Learned estimates of DFT results for materials that may not exist (not simulated directly)

[ML-r2SCAN+U] triclinic IrNi15O48Sr16(100) slab (No. 2), from the bulk band edges: ionization energy = 5.6 eV
[ML-DFT (r2SCAN)] KCaWReO8 (I41/a), (105) surface, from the bulk band edges: ionization energy = 7.7 eV
[ML-hybrid DFT (HSE06)] tetragonal AgGaS4Zn2(101) slab (No. 121), from the bulk band edges: ionization energy = 6.5 eV
[ML-r2SCAN+rVV10] triclinic zinc phosphate(110) slab (No. 2), from the bulk band edges: ionization energy = 8.1 eV
[ML-hybrid DFT (HSE06)] tetragonal Hf2N2Te(103) slab (No. 139), from the bulk band edges: ionization energy = 4.7 eV
[ML-hybrid DFT (HSE06)] monoclinic GeKLuS4(10-1) slab (No. 4), from the bulk band edges: ionization energy = 6.1 eV
[ML-r2SCAN+rVV10] monoclinic PS2SbSe(100) slab (No. 14), from the bulk band edges: ionization energy = 5.9 eV
[ML-DFT (r2SCAN)] monoclinic Bi2K8O10Pd(20-5) slab (No. 12), from the bulk band edges: ionization energy = 3.5 eV
[ML-DFT (r2SCAN)] Cu2CdTiS4 (Pmn21), (010) surface, from the bulk band edges: ionization energy = 5.5 eV
[ML-hybrid DFT (HSE06)] GeSeS (C2/m), (100) surface, from the bulk band edges: ionization energy = 6.4 eV
[ML-hybrid DFT (HSE06)] rhombohedral B3GaO9Sr3(11-20) slab (No. 148), from the bulk band edges: ionization energy = 5.1 eV
[ML-DFT (r2SCAN)] Ni2SnF8 (C2/m), (110) surface, from the bulk band edges: ionization energy = 9.2 eV
[ML-r2SCAN+rVV10] cubic HfI6K2(331) slab (No. 225), from the bulk band edges: ionization energy = 6.1 eV
[ML-hybrid DFT (HSE06)] PdGa2S4 (P2/c), (11-1) surface, from the bulk band edges: ionization energy = 6.4 eV
[ML-hybrid DFT (HSE06)] monoclinic O29Sc6Si10(210) slab (No. 5), from the bulk band edges: ionization energy = 8.8 eV
[ML-r2SCAN+rVV10] triclinic C12H12GaIN8Pb(010) slab (No. 2), from the bulk band edges: ionization energy = 6.1 eV